1. Cr7Te8 (C2/m): ML-r²SCAN volumetric mass density 6.33 g/cm³
2. SrZr4(AsO4)6 (R-3), Cl dopant on an O site, at the defect's most favorable μ limit: ML-r²SCAN with HSE06 band edges (remark: further charges may be stable) formation energy (charge -1, Fermi level at VBM) 5.20 eV
3. Cs3(C12H12)Cl (R3m): ML-r²SCAN+SOC r2SCAN E_g w/ SOC 4.63 eV
4. Mg3WIr4 (P4/mmm): ML-r²SCAN stiffness matrix element C44 131.4 GPa
5. Zn5In7 (Immm): ML-r²SCAN bulk modulus −V(∂P/∂V) 53 GPa
6. body-centered cubic W(110)/Ca3PN(100) stack, lattice match 3: ML-r²SCAN+rVV10 interface dipole potential step ΔV 2.76 eV
7. SrLa2IrO6 (P2_1/c): ML-r²SCAN A^U 1.05
8. Ag2Ga2Se3Te (C2), Sb on Se's site: ML-r²SCAN, against HSE06's band edges ionisation energy of the defect's deepest level with respect to the closer band edge 0.52 eV
9. Al6MoO12 (R-3), at 300 K: ML-r²SCAN lattice thermal conductivity 6.4 W/mK
10. C10H14S2 (C2/c): ML-r²SCAN+rVV10 shifted to the HSE06 gap threshold energy for direct absorption of 1 per micrometer 4.35 eV
11. Y3Ag2In4 (C2/m): ML-r²SCAN largest intraband plasma frequency 3.85 eV
12. Sc6S2TeSe3 (C2/m): ML-r²SCAN A^U 1.20